# A fitted model's guesses for real and hypothetical materials (not first-principles results)

| compound | space group | case | method | result |
|---|---|---|---|---|
| (001)-oriented monoclinic TiSe₂O₈ surface | C2/c | - | ML-DFT-r2SCAN | surface energy γ 0.27 J/m^2 |
| (112̄2)-oriented hexagonal Nb₃C₂S surface | P6₃/mmc | - | ML-DFT-r2SCAN | surface energy γ 1.68 J/m^2 |
| tetragonal Ba₆YAl(BO₃)₆ | I4₁md | - | ML-r2SCANh | ε∞ 3.04 |
| Y8IrIn2 | C2/m | Y and Ir on each other's sites, charge: 0 | ML-DFT-r2SCAN | total energy change on exchanging the positions of two nearby atoms 2.38 eV |